Machine-learning estimates, not calculations

Calculations on the tungsten–tungsten complex (W<sub>Hf</sub>–W<sub>Hf</sub>) in orthorhombic HfO<sub>2</sub> (Pca2<sub>1</sub>, no. 29) with ML-predicted hybrid DFT (HSE06) yield an E<sub>b</sub> (positive = bound) for (W<sub>Hf</sub>–W<sub>Hf</sub>)<sup>+</sup> formed from W<sub>Hf</sub><sup>0</sup> + W<sub>Hf</sub><sup>+</sup> of 0.36 eV.
With estimated hybrid DFT (HSE06), we obtain for the potassium–oxygen complex (K<sub>C</sub>–O<sub>i</sub>) in 4H-SiC an E<sub>b</sub> (positive = bound) for (K<sub>C</sub>–O<sub>i</sub>)<sup>2+</sup> formed from K<sub>C</sub><sup>2+</sup> + O<sub>i</sub><sup>0</sup> of 2 eV.